Estimates for ideal, clean interfaces

[estimated r²SCAN+rVV10] YSi2(001) [I4_1/amd] on Pt2B(0001) [P6_3/mmc]: work of separation (WoS) = 3.41 J m⁻²